Within ML-r2SCAN, LuBiPtO5 (space group Fd-3m) is found to have an electronic polarizability of 16.2 Å³ per formula unit.
Within ML-r2SCAN, Ba1 O12 Sr3 Ti4 (space group No. 14) is found to have an electronic polarizability of 36.1 Å³ per formula unit.
Within ML-r2SCAN, Ag1 Ca1 F6 Sc1 (space group No. 102) is found to have an electronic polarizability of 9.9 Å³ per formula unit.
spinel mercury chromium selenide was studied in ML-r2SCAN and HSE06, where its electronic polarizability equals 28.7 Å³ per formula unit.
Within ML-HSE06, CaGaFe(NbO4)2(O2) (space group P-1) is found to have an electronic polarizability of 23.9 Å³ per formula unit.
Sr2CrNbO6 (space group Fm-3m) was studied in ML-HSE06, where its electronic polarizability equals 16.3 Å³ per formula unit.
In1 Lu1 O5 Sr2 (space group No. 194) was studied in ML-HSE06, where its electronic polarizability equals 15.1 Å³ per formula unit.
BiPdNbO6 (space group P312) was studied in ML-r2SCAN, where its electronic polarizability equals 20.1 Å³ per formula unit.
Within ML-HSE06, Nb2 Np1 O10 V1 (space group No. 70) is found to have an electronic polarizability of 26.1 Å³ per formula unit.
CaY2O4 (space group Fd-3m) was studied in ML-HSE06, where its electronic polarizability equals 11.4 Å³ per formula unit.
Au6 S5 Tl4 (space group No. 157) was studied in ML-HSE06, where its electronic polarizability equals 60.3 Å³ per formula unit.
Within ML-HSE06, Gd3PdGaS7 (space group P63) is found to have an electronic polarizability of 42.2 Å³ per formula unit.
Within ML-HSE06, Cs1 P1 Zn1 (space group No. 129) is found to have an electronic polarizability of 12.5 Å³ per formula unit.
In2PbMo2O8 (space group R-3m) was studied in ML-HSE06, where its electronic polarizability equals 26.6 Å³ per formula unit.
Y6Zn6In6O23 (space group R3m) was studied in ML-r2SCAN, where its electronic polarizability equals 56.7 Å³ per formula unit.
Within ML-HSE06, Ca1 O4 Ta2 (space group No. 8) is found to have an electronic polarizability of 13.9 Å³ per formula unit.
Au1 In1 Se2 (space group No. 84) was studied in ML-r2SCAN and r2SCAN+rVV10, where its electronic polarizability equals 18.7 Å³ per formula unit.
I6 K2 O18 Zr1 (space group No. 148) was studied in ML-HSE06, where its electronic polarizability equals 48.8 Å³ per formula unit.
Within ML-r2SCAN, Ag3 Na1 O2 (space group No. 2) is found to have an electronic polarizability of 13.9 Å³ per formula unit.
Within ML-r2SCAN and PBEsol+U, B3 Mn7 Na1 S19 Zn7 (space group No. 2) is found to have an electronic polarizability of 78 Å³ per formula unit.
Ba3 C3 Co1 N3 (space group No. 176) was studied in ML-HSE06, where its electronic polarizability equals 30.3 Å³ per formula unit.
Within ML-r2SCAN, O19 Sr4 Tl6 (space group No. 20) is found to have an electronic polarizability of 54.4 Å³ per formula unit.
Within ML-HSE06, F5 K1 Tc1 (space group No. 14) is found to have an electronic polarizability of 7.6 Å³ per formula unit.
Within ML-r2SCAN, B6 Ca1 F2 O24 Si3 Y6 (space group No. 156) is found to have an electronic polarizability of 42.6 Å³ per formula unit.